I4/mmm HfH₂(101)/Pm3̄m Ca₃PN(100) interface, coincidence cell 4 by ML-r2SCAN+rVV10 with HSE06 band edges (remark: this method failed a lab check) -> n-type barrier height 0.85 eV
P4₁2₁2 Ti₅Si₄(001)/P6̄c2 BaTiSi₃O₉(112̄0) interface by ML-r2SCAN+rVV10 with HSE06 band edges (remark: this method failed a lab check) -> n-type barrier height 0.90 eV
Cmcm ZrSi2(021) on P-3m1 ZrTe2(0001) by ML-r2SCAN+rVV10 with HSE06 band edges (remark: this method failed a lab check) -> n-type barrier height 0.17 eV
Pm3̄m NdZn(110)/Pbcn MgNb₂O₆(010) interface by ML-r2SCAN+rVV10 with HSE06 band edges (remark: this method failed a lab check; 4f levels left out) -> n-type barrier height 0.65 eV
R3̄m PdCoO₂(011̄5)/R3̄m RbPrSe₂(0001) interface by ML-r2SCAN+rVV10 with HSE06 band edges (remark: this method failed a lab check; 4f levels left out) -> n-type barrier height 2.33 eV
P-6m2 NbN(10-10) on I4/mmm Ba2ZrO4(001) by ML-r2SCAN+rVV10 with HSE06 band edges (remark: this method failed a lab check) -> n-type barrier height 3.18 eV
P-3m1 PtSe2(0001) on Pm-3m BaZrO3(100) by ML-r2SCAN+rVV10 with HSE06 band edges (remark: this method failed a lab check) -> n-type barrier height 3.11 eV
Pm3̄n Nb₃Sn(100)/R3̄m CdCl₂(0001) interface, coincidence cell 2 by ML-r2SCAN+rVV10 with HSE06 band edges (remark: this method failed a lab check) -> n-type barrier height 0.44 eV